Predictions of a model fitted to DFT for materials that may not exist (not first-principles results):

ML-r²SCAN+U run on C4H9O3ReS in P212121, orthorhombic finished: electron effective mass m* = 16.1 m₀
ML-r2SCAN run on ordered K1.8Na1.2Cd2RhO6 in Pm, monoclinic finished: electrical resistivity at 300 K = 120 μΩ·cm
ML-r2SCAN run on amorphous As61Y39 oxynitride with 7% N (remark: a learned potential made the glass) finished: ΔEf = -2.53 eV/atom
ML-r2SCAN run on Sr2NbZrO6 in P21/c, monoclinic finished: formation energy = -3.33 eV/atom
ML-r2SCAN run on solid solution of scandium in iridium at a temperature of 650 K finished: ΔG_seg (bulk → GB) = -0.60 eV
ML-HSE06 + SOC run on Zn0.5625Mg0.4375Te/Al0.5Ga0.5As0.125Sb0.875 on InP(001) (remark: this method failed a lab check) finished: conduction-band offset (second layer minus the first layer) = -0.28 eV
ML-r2SCAN run on Sr2Ca3Al7BiO17 in P-1 (remark: without LO-TO splitting) finished: highest optical phonon frequency at Γ = 904 1/cm
ML-r2SCAN run on LaPd2F11 in I4/mcm finished: estimated bandgap = 1.57 eV
ML-HSE06 + SOC run on InSb/In0.5625Al0.4375As0.125P0.875 on GaAs(001) (remark: this method failed a lab check) finished: valence-band offset (first layer minus the second layer) = 1.94 eV
ML-RPBE run on Ra3O2Te (131) surface in Cmcm, orthorhombic finished: DFT-RPBE adsorption energy E_ads of H = 0.12 eV
ML-r²SCAN and r²SCAN+rVV10 run on PtP2S6 in C2, monoclinic finished: electronic contribution to the dielectric constant = 8.5
ML-r2SCAN run on Zr4CoN2 in Cmcm, orthorhombic finished: formation energy = -1.25 eV/atom
ML-HSE06 run on amorphous S71Ta25Ti4 oxynitride with 20% N (remark: a learned potential made the glass) finished: estimated Eg including tail states = 3.37 eV
ML-r2SCAN run on MoGe3 in I4/mmm, neutral Mo vacancy, Mo-rich finished: defect formation enthalpy ΔHf = 1.74 eV
ML-r²SCAN+rVV10 run on amorphous In63P23B14 oxide (remark: a learned potential made the glass) finished: energy of formation = -2.11 eV/atom
ML-DD-RSH-CAM with spin-orbit coupling run on La3Al5O12 in Ia-3d finished: estimated bandgap = 7.09 eV
ML-r²SCAN+rVV10 with HSE06 band edges run on tetragonal TiSb2 (110)/rhombohedral Ga2O3 (01-12) interface (remark: this method failed a lab check) finished: ΦBn = 0.52 eV
ML-r2SCAN run on Er6Fe2Ga (100) surface in Immm, orthorhombic finished: surface energy per unit area = 1.21 J m⁻²
ML-r²SCAN with hybrid band edges run on a-Be0.8Ca0.2O/MoSe2 monolayer interface (remark: a learned potential made the glass; this method failed a lab check) finished: conduction-band offset ΔEc (insulator relative to the semiconductor) = 3.42 eV
ML-HSE06 + SOC run on CdS0.6875Se0.3125/ZnS on AlAs(001) (remark: this method failed a lab check) finished: conduction-band offset (second layer minus the first layer) = 0.96 eV
ML-r2SCAN run on FeB4 on top of β-Ga2O3 (-201) finished: γ_int = 1.08 J m⁻²
ML-r2SCAN run on solid solution of aluminum in ruthenium at a temperature of 400 K finished: ΔG_seg (bulk → GB) = -0.37 eV
ML-HSE06 run on Mg2Be4Zn4Ni4Te13Se in P-1, (001) surface, from the bulk band edges finished: VBM depth below vacuum = 5.61 eV
ML-r2SCAN run on Mn30GeW2N16 in P3, trigonal finished: modulus of rigidity = 82 GPa